Learned estimates of DFT results for known or invented materials (not first-principles results)

Calculations on ZnFeS2 in P-4m2 with ML-HSE06 yield an estimated Eg^dir of 2.79 eV. With ML-r²SCAN, we obtain for V4Nb3Mn in P-4m2 an elastic constant C13 of 107 GPa.